Crystal & Symmetry & System & Theory & Remark & Result \\
\hline
CrW$_2$N$_5$ & Pc, monoclinic & - & ML-DFT (r2SCAN) & - & formation energy -0.5 eV per atom \\
Zn$_4$WFe$_4$Ta$_3$ & P2/m, monoclinic & - & ML-r²SCAN+rVV10 & - & shear modulus 74 GPa \\
TiSi$_2$(010) [Cmcm]/cubic ScS(100) interface & - & - & ML-r²SCAN+rVV10 & this method failed a lab check & work of separation 1.8 J/m² \\
Li$_3$NbO$_4$ (lithium orthoniobate) & I$\bar{4}$3m, cubic & W-on-Nb substitution & ML-hybrid DFT (HSE06) & further charges may be stable & transition level above valence band (+1/0) 4.4 eV \\
Li$_5$C$_7$O$_{16}$ & Pnnm, orthorhombic & - & ML-DFT (r2SCAN) & - & formation energy -1.6 eV per atom \\
IrSbS & P213 & (100) surface & ML-DFT (r2SCAN) & - & ionization potential 5.1 eV \\
phosphorene monolayer supported on 1T-TaSe$_2$ & - & - & ML-r²SCAN+rVV10 & - & unrelaxed work of separation 0.3 J/m² \\
PdMn$_5$Ac$_2$Li$_3$O$_{14}$ & P1, triclinic & - & ML-r²SCAN+U & without LO-TO splitting & highest zone-center phonon frequency 654 cm⁻¹ \\
Mn$_3$P$_4$O$_{14}$ & P$\bar{1}$, triclinic & - & ML-r²SCAN+U & - & predicted band gap 0.3 eV \\
amorphous Ni45Al32Pb23 oxide & - & - & ML-r²SCAN+rVV10 & a learned potential made the glass & density 5.8 g/cm³ \\
Fm-3m BaO(100) on P-3m1 BaMg2Sb2(0001) & - & - & ML-r²SCAN+rVV10 with HSE06 band edges & - & valence offset (film less substrate) -2.4 eV \\
CuCr$_3$Mn$_6$P$_3$O$_{22}$ & I4$_1$/a, tetragonal & - & ML-r²SCAN+U & - & predicted band gap 0.6 eV \\
Sr$_{0.5}$Ge$_{0.5}$Hf$_{0.75}$Sn$_{0.25}$O$_3$/SrHfO$_3$ interface, strained to SrHfO$_3$ (001) & - & - & an ML model of a dielectric-dependent hybrid with spin–orbit coupling & this method failed a lab check & electron barrier from the first layer into the second 0.2 eV \\
PdCa/HfO$_2$ interface & - & - & ML-DFT (r2SCAN) & a learned potential made the glass & unrelaxed work of separation 2.4 J/m² \\
amorphous Al43Si30Y27 oxynitride with 22% N & - & - & ML-r²SCAN with HSE06's shift & a learned potential made the glass; this method failed a lab check & predicted Tauc gap 5.0 eV \\
amorphous 61.3B$_2$O$_3$-25.8SiO$_2$-12.9CaO (mol%) & - & - & ML-DFT (r2SCAN) & a learned potential made the glass & static dielectric constant 4.4 \\